Surrogate-model predictions

Compound; Symmetry; Case; Functional; Result
La2O3; P-3m1; Ag interstitial, q = 0, hexagonal; estimated HSE06; rate-limiting migration barrier 0.67 eV
rutile TiO2; -; Zn_int in the 0 charge state; estimated HSE06; hopping barrier for long-range diffusion 0.65 eV
BAs; F-43m; migration of interstitial Br, zinc-blende, charge -1; ML-r2SCAN; energy barrier for diffusion (excluding formation) 1.3 eV
monoclinic HfO2; -; migration of the vanadium interstitial, q=0; estimated DFT-r2SCAN; migration barrier 2.73 eV
Ge; Fd-3m; H on the Ge site paired with a Ge vacancy [0], diamond-cubic; ML-predicted HSE06; migration energy 1.36 eV
ZnO; P63mc; vacancy-mediated Se diffusion, wurtzite, on O's site, paired with a vacancy of O, charge 0; ML-HSE06; long-range migration barrier 2.9 eV
TaC; Fm-3m; Cl migration by the vacancy mechanism, rock-salt, on Ta's site, paired with a vacancy of Ta; ML-r2SCAN; diffusion barrier 4.58 eV
NiSi; -; Ge_Ni bound to a nearest-neighbour Ni vacancy, orthorhombic; ML-r2SCAN; long-range migration barrier 2.35 eV
Al2O3; C2/m; P interstitial with charge +1, θ-phase; estimated HSE06; energy barrier for diffusion (excluding formation) 0.64 eV
InGaAs2; P-4m2; F atom at an interstitial site in charge state +1, ordered zinc-blende; estimated r2SCAN; long-range migration barrier 1 eV
GaN; -; Sr on the Ga site paired with a Ga vacancy with charge -4, wurtzite; ML-estimated HSE06; migration barrier 2.62 eV
3C-SiC; -; 0 state of Ti in interstitial configuration; ML-estimated r2SCAN; migration barrier 2.3 eV
Au; Fm-3m; Ca substituting Au and migrating via a Au vacancy, fcc; ML-predicted r2SCAN; migration barrier 0.95 eV
SrTiO3; -; N on the O site paired with a O vacancy [+3], tetragonal; ML-estimated HSE06; migration barrier 1.14 eV
bixbyite Y2O3; -; Nb_Y + V_Y complex [-1]; surrogate r2SCAN; kinetic barrier to long-range diffusion 3.34 eV
Pt; -; H on Pt moving with a neighbouring V_Pt, fcc; ML-estimated r2SCAN; energy barrier for diffusion (excluding formation) 0.54 eV